These calculated values have been blurred a little, so none is exact.

The pairing energy (positive means attraction) for F_{O}^{•} + N_{O}^{•••} ⇌ (F_{O}–N_{O})^{••••} that approximate PBE0 assigns to a fluorine-for-oxygen substitution paired with a nitrogen-for-oxygen substitution (F_{O}–N_{O}) in corundum (aluminium oxide) (remark: F_O–N_O(+4) may not be converged; the host may rearrange around F_O–N_O(+4)) is about -1.14 eV.
Approximate r²SCAN puts the pairing energy (positive means attraction) for Ge_{Ga}^{•} + N_{i}^{×} ⇌ (Ge_{Ga}–N_{i})^{•} for a germanium-for-gallium substitution paired with a native nitrogen interstitial (Ge_{Ga}–N_{i}) in wurtzite gallium(III) nitride (P63mc, hexagonal) at 0.3 eV.
Next is a nitrogen-for-oxygen substitution paired with a vacant gallium site (N_{O}–Va_{Ga}) in monoclinic indium gallium zinc oxide (InGaZnO4) (P2/m, monoclinic, ordered mixed crystal) (remark: the host may rearrange around N_O–v_Ga(+2); the host may rearrange around N_O(+2); the host may rearrange around v_Ga(0); v_Ga can rearrange into a lower defect), where approximate r²SCAN puts the pairing energy (positive means attraction) for N_{O}^{••} + Va_{Ga}^{×} ⇌ (N_{O}–Va_{Ga})^{••} at about 5.2 eV.
With approximate HSE06, the pairing energy (positive means attraction) for Fermi level at the host's own trapped hole's level for a fluorine-for-oxygen substitution paired with a fluorine-for-oxygen substitution (F_{O}–F_{O}) in quartz-type germanium oxide is about -0.88 eV.
For a nitrogen-for-phosphorus substitution paired with an oxygen-for-phosphorus substitution (N_{P}–O_{P}) in zinc-blende gallium(III) phosphide (F-43m, cubic), approximate r²SCAN gives the pairing energy (positive means attraction) for N_{P}^{×} + O_{P}^{×} ⇌ (N_{P}–O_{P})^{×} as 0.46 eV.
The predicted pairing energy (positive means attraction) for S_{O}^{×} + S_{O}^{×} ⇌ (S_{O}–S_{O})^{×} for S on O's site next to S on O's site in alpha-quartz SiO2 (P3221), using approximate HSE06, is 0.2 eV.
